According to ML-r²SCAN, Hf6Ga3Co2Mo4 (space group Imm2) has a universal anisotropy index of 0.145.